Values estimated by a neural network for possibly hypothetical materials:

We ran ML-r²SCAN on a learned potential's paths on interstitial germanium (Ge_{i}) diffusion in yttrium ruthenium germanide (YRuGe3) (#65) (path: the easiest) and found that its migration barrier is 0.38 eV.
When yttrium copper sulfide (Y6CuS5) (#12) is calculated with ML-r2SCAN meta-GGA, the ħω_p is 2.63 eV.
We ran ML-r2SCAN meta-GGA on TlYTe2 (R-3m) and found that its clamped-ion permittivity ε_∞ computed with the r2SCAN functional is 8.8.
We ran ML-r2SCAN meta-GGA on the (102) surface of Ta2NbPd3 (Pmma) and found that its electron work function is 4.46 eV.